Learned estimates of DFT results for materials that may not exist:

With ML-r2SCAN with HSE06 band edges, we obtain for a Co substitutional on Cu in copper cadmium germanium selenide in I-42m (in the growth regime where the defect forms most readily) (remark: further charges may be stable) a defect formation enthalpy with the Fermi energy at midgap of 0.37 eV.
With ML-r2SCAN+rVV10, we obtain for bilayer Cr3Te4 (remark: this method failed a lab check) an energy per unit area required to separate the layers of 0.390 J m⁻².
With ML-r2SCAN, we obtain for Be4TiN4 in R3m a formation enthalpy of -1.24 eV/atom.
Calculations on a Br substitutional on S in NdPS in Pnma with ML-HSE06 (remark: further charges may be stable; 4f levels left out) yield a (+/0) donor level above the valence band of 0.72 eV.
With ML-r2SCAN+rVV10, we obtain for Tl2HgSiTe4 in I-42m (at T = 300 K) a lattice contribution to thermal conductivity in the isotopically pure limit of 0.34 W/mK.
Calculations on Mg3Zr2O7 in Cmcm with ML-r2SCAN yield a high-frequency dielectric constant ε_∞ (r2SCAN) of 3.96.
Calculations on Cd(0001) deposited on Al2SiO5(001) with ML-r2SCAN+rVV10 with HSE06 band edges yield an electron barrier height of 3.21 eV.
Calculations on bilayer BiBr2 with ML-r2SCAN+rVV10 (remark: this method failed a lab check) yield an energy per unit area required to separate the layers of 0.189 J m⁻².